Machine-learning estimates, not calculations

Calculations on Sbᵢ diffusion in bixbyite Sc₂O₃ [Ia-3, #206] (singly positive) with surrogate r²SCAN yield a migration barrier of 1.31 eV.
Calculations on Cu on Zn's site next to interstitial K in wurtzite ZnO [P63mc] with ML-estimated HSE yield a pair binding energy (energy released on pairing) for neutral defects of 0.87 eV.
With ML-r²SCAN, we obtain for migration of the As_{Al}–Vac_{Al} pair in θ-Al₂O₃ [C2/m, #12] (singly negative) a migration barrier of 3.28 eV.
With ML-predicted HSE, we obtain for a nearest-neighbor Oᵢ–Feᵢ pair in diamond-cubic Ge a pair binding energy (energy released on pairing) for n-type limit, EF = Ec of 0.4 eV.
With estimated HSE, we obtain for a nearest-neighbor Nᵢ–Au_{Si} pair in Si-I a pair binding energy (energy released on pairing) for Au_{Si}⁻¹ + Nᵢ⁰ → (Au_{Si}-Nᵢ)⁻¹ of 1.41 eV.
Calculations on a nearest-neighbor Te_{P}–Nb_{Ga} pair in zinc-blende GaP with estimated HSE (remark: shallow levels aren't counted) yield an ε(+2/+1) − Ev of 0.54 eV.
Calculations on Cdᵢ diffusion in wurtzite AlN [P6₃mc, #186] (net charge 0) with ML-predicted r²SCAN yield a migration barrier of 0.5 eV.
Calculations on Fe migration by the interstitial mechanism in YOF [R-3m] (rhombohedral, charge +2) with ML-estimated r²SCAN yield a migration barrier of 2.08 eV.